Machine-learning estimates for known or invented materials

Formula	Symmetry	Theory	C66 [GPa]
Ca2 Ga4 Pd3 Rh1	P-4m2	ML-DFT-r2SCAN	36.0